| Compound | Symmetry | Theory | (ρλ)_max (worst transport axis) [×10⁻¹⁶ Ω m²] |
|---|---|---|---|
| La2TiGe2 | C2/m | ML-r2SCAN | 103 |
| tetragonal IrZr2Al2 | P4/mbm | ML-r2SCAN | 28.5 |